In0.5Al0.5As0.3125Sb0.6875/In0.1875Al0.8125As0.375Sb0.625 on GaSb(001)
functional: ML-HSE06 + spin-orbit coupling
remark: this method failed a lab check
conduction band offset E_c(In₀.₁₈₇₅Al₀.₈₁₂₅As₀.₃₇₅Sb₀.₆₂₅) − E_c(In₀.₅Al₀.₅As₀.₃₁₂₅Sb₀.₆₈₇₅): 0.3 eV

Ge/In₀.₁₈₇₅Al₀.₃₁₂₅Ga₀.₅As₀.₈₁₂₅Sb₀.₁₈₇₅ heterojunction on GaAs(001)
functional: ML-HSE06 + spin-orbit coupling
remark: this method failed a lab check
conduction band offset E_c(In₀.₁₈₇₅Al₀.₃₁₂₅Ga₀.₅As₀.₈₁₂₅Sb₀.₁₈₇₅) − E_c(Ge): 0.1 eV

In₀.₅Al₀.₂₅Ga₀.₂₅P/GaP₀.₁₂₅As₀.₈₇₅ heterojunction on GaAs(110)
functional: ML-HSE06 + spin-orbit coupling
remark: this method failed a lab check
conduction band offset E_c(GaAs₀.₈₇₅P₀.₁₂₅) − E_c(In₀.₅Al₀.₂₅Ga₀.₂₅P): -0.2 eV

GaSb₀.₇₅As₀.₂₅/In₀.₁₂₅Al₀.₈₇₅As₀.₁₂₅Sb₀.₈₇₅ heterojunction on GaSb(001)
functional: ML-HSE06 + spin-orbit coupling
remark: this method failed a lab check
conduction band offset E_c(In₀.₁₂₅Al₀.₈₇₅As₀.₁₂₅Sb₀.₈₇₅) − E_c(GaAs₀.₂₅Sb₀.₇₅): 0.7 eV

GaSb₀.₄₃₇₅As₀.₅₆₂₅/Al₀.₃₇₅Ga₀.₆₂₅As₀.₅P₀.₅ heterojunction on InP(001)
functional: ML-HSE06 + spin-orbit coupling
remark: this method failed a lab check
conduction band offset E_c(Al₀.₃₇₅Ga₀.₆₂₅As₀.₅P₀.₅) − E_c(GaAs₀.₅₆₂₅Sb₀.₄₃₇₅): 0.1 eV

Zn0.125Cd0.1875Mg0.6875Se/In0.1875Al0.8125As0.5625Sb0.4375 on GaSb(001)
functional: ML-HSE06 + spin-orbit coupling
remark: this method failed a lab check
conduction band offset E_c(In₀.₁₈₇₅Al₀.₈₁₂₅As₀.₅₆₂₅Sb₀.₄₃₇₅) − E_c(Zn₀.₁₂₅Cd₀.₁₈₇₅Mg₀.₆₈₇₅Se): 0.3 eV

InP₀.₃₇₅As₀.₆₂₅/Hg₀.₄₃₇₅Mg₀.₅₆₂₅S₀.₁₈₇₅Se₀.₈₁₂₅ heterojunction on Zn₀.₆₂₅Cd₀.₃₇₅Se(001)
functional: ML-HSE06 + spin-orbit coupling
remark: this method failed a lab check
conduction band offset E_c(Hg₀.₄₃₇₅Mg₀.₅₆₂₅S₀.₁₈₇₅Se₀.₈₁₂₅) − E_c(InAs₀.₆₂₅P₀.₃₇₅): 0.0 eV

ZnS0.4375Se0.5625/Si0.1875Ge0.8125 on Si0.25Ge0.75(110)
functional: ML-HSE06 + spin-orbit coupling
remark: this method failed a lab check
conduction band offset E_c(Si₀.₁₈₇₅Ge₀.₈₁₂₅) − E_c(ZnS₀.₄₃₇₅Se₀.₅₆₂₅): 0.0 eV

MgS/Ga₀.₃₇₅Al₀.₆₂₅P heterojunction on Al₀.₆₈₇₅Ga₀.₃₁₂₅P(001)
functional: ML-HSE06 + spin-orbit coupling
remark: this method failed a lab check
conduction band offset E_c(Al₀.₆₂₅Ga₀.₃₇₅P) − E_c(MgS): -0.4 eV

GaAs0.125Sb0.875/InAs0.1875P0.8125 on InAs0.5625P0.4375(001)
functional: ML-HSE06 + spin-orbit coupling
remark: this method failed a lab check
conduction band offset E_c(InAs₀.₁₈₇₅P₀.₈₁₂₅) − E_c(GaAs₀.₁₂₅Sb₀.₈₇₅): -0.4 eV

In₀.₁₈₇₅Al₀.₁₂₅Ga₀.₆₈₇₅P/Al₀.₀₆₂₅Ga₀.₉₃₇₅As₀.₄₃₇₅P₀.₅₆₂₅ heterojunction on GaAs₀.₃₃P₀.₆₇(110)
functional: ML-HSE06 + spin-orbit coupling
remark: this method failed a lab check
conduction band offset E_c(Al₀.₀₆₂₅Ga₀.₉₃₇₅As₀.₄₃₇₅P₀.₅₆₂₅) − E_c(In₀.₁₈₇₅Al₀.₁₂₅Ga₀.₆₈₇₅P): 0.1 eV

Ga₀.₅₆₂₅In₀.₄₃₇₅As/Ga₀.₇₅Al₀.₂₅As heterojunction on In₀.₃₇₅Al₀.₆₂₅As(001)
functional: ML-HSE06 + spin-orbit coupling
remark: this method failed a lab check
conduction band offset E_c(Al₀.₂₅Ga₀.₇₅As) − E_c(In₀.₄₃₇₅Ga₀.₅₆₂₅As): 0.4 eV

In₀.₇₅Al₀.₂₅As₀.₉₃₇₅Sb₀.₀₆₂₅/InAs heterojunction on InP(110)
functional: ML-HSE06 + spin-orbit coupling
remark: this method failed a lab check
conduction band offset E_c(InAs) − E_c(In₀.₇₅Al₀.₂₅As₀.₉₃₇₅Sb₀.₀₆₂₅): -0.3 eV

AlP0.25Sb0.75/Al0.875Ga0.125As on In0.49Ga0.51As(001)
functional: ML-HSE06 + spin-orbit coupling
remark: this method failed a lab check
conduction band offset E_c(Al₀.₈₇₅Ga₀.₁₂₅As) − E_c(AlP₀.₂₅Sb₀.₇₅): -0.2 eV

GaSb/Cd₀.₈₁₂₅Hg₀.₁₈₇₅Se heterojunction on InAs(001)
functional: ML-HSE06 + spin-orbit coupling
remark: this method failed a lab check
conduction band offset E_c(Hg₀.₁₈₇₅Cd₀.₈₁₂₅Se) − E_c(GaSb): -0.8 eV

Al₀.₈₇₅In₀.₁₂₅As/Hg₀.₃₁₂₅Zn₀.₆₈₇₅S₀.₅₆₂₅Se₀.₄₃₇₅ heterojunction on Al₀.₂₅Ga₀.₇₅P(001)
functional: ML-HSE06 + spin-orbit coupling
remark: this method failed a lab check
conduction band offset E_c(Hg₀.₃₁₂₅Zn₀.₆₈₇₅S₀.₅₆₂₅Se₀.₄₃₇₅) − E_c(In₀.₁₂₅Al₀.₈₇₅As): -0.4 eV

AlSb₀.₂₅P₀.₇₅/Al₀.₈₁₂₅In₀.₁₈₇₅As heterojunction on GaAs(001)
functional: ML-HSE06 + spin-orbit coupling
remark: this method failed a lab check
conduction band offset E_c(In₀.₁₈₇₅Al₀.₈₁₂₅As) − E_c(AlP₀.₇₅Sb₀.₂₅): 0.3 eV

Hg₀.₃₁₂₅Zn₀.₆₈₇₅S₀.₁₈₇₅Se₀.₈₁₂₅/Ge₀.₅Si₀.₅ heterojunction on Zn₀.₄₃₇₅Mg₀.₅₆₂₅S(110)
functional: ML-HSE06 + spin-orbit coupling
remark: this method failed a lab check
conduction band offset E_c(Si₀.₅Ge₀.₅) − E_c(Hg₀.₃₁₂₅Zn₀.₆₈₇₅S₀.₁₈₇₅Se₀.₈₁₂₅): 0.4 eV

AlAs/Al₀.₆₂₅Ga₀.₃₇₅As₀.₆₈₇₅P₀.₃₁₂₅ heterojunction on GaP₀.₆₂₅Sb₀.₃₇₅(001)
functional: ML-HSE06 + spin-orbit coupling
remark: this method failed a lab check
conduction band offset E_c(Al₀.₆₂₅Ga₀.₃₇₅As₀.₆₈₇₅P₀.₃₁₂₅) − E_c(AlAs): 0.0 eV

Si/Sn₀.₀₉₃₇₅Ge₀.₉₀₆₂₅ heterojunction on Si₀.₈₁₂₅Ge₀.₁₈₇₅(110)
functional: ML-HSE06 + spin-orbit coupling
remark: this method failed a lab check
conduction band offset E_c(Ge₀.₉₀₆₂₅Sn₀.₀₉₃₇₅) − E_c(Si): 0.1 eV

Al₀.₁₈₇₅In₀.₈₁₂₅As/In₀.₆₂₅Al₀.₃₇₅As₀.₈₇₅P₀.₁₂₅ heterojunction on InP(001)
functional: ML-HSE06 + spin-orbit coupling
remark: this method failed a lab check
conduction band offset E_c(In₀.₆₂₅Al₀.₃₇₅As₀.₈₇₅P₀.₁₂₅) − E_c(In₀.₈₁₂₅Al₀.₁₈₇₅As): 0.3 eV

In₀.₇₅Ga₀.₂₅As₀.₅Sb₀.₅/In₀.₈₇₅Al₀.₁₂₅As₀.₉₃₇₅Sb₀.₀₆₂₅ heterojunction on InAs(001)
functional: ML-HSE06 + spin-orbit coupling
remark: this method failed a lab check
conduction band offset E_c(In₀.₈₇₅Al₀.₁₂₅As₀.₉₃₇₅Sb₀.₀₆₂₅) − E_c(In₀.₇₅Ga₀.₂₅As₀.₅Sb₀.₅): -0.2 eV

ZnSe/Hg₀.₃₁₂₅Zn₀.₆₈₇₅S₀.₅₆₂₅Se₀.₄₃₇₅ heterojunction on GaAs(001)
functional: ML-HSE06 + spin-orbit coupling
remark: this method failed a lab check
conduction band offset E_c(Hg₀.₃₁₂₅Zn₀.₆₈₇₅S₀.₅₆₂₅Se₀.₄₃₇₅) − E_c(ZnSe): -0.7 eV

ZnTe₀.₃₁₂₅Se₀.₆₈₇₅/Ge heterojunction on Ge(001)
functional: ML-HSE06 + spin-orbit coupling
remark: this method failed a lab check
conduction band offset E_c(Ge) − E_c(ZnSe₀.₆₈₇₅Te₀.₃₁₂₅): -0.2 eV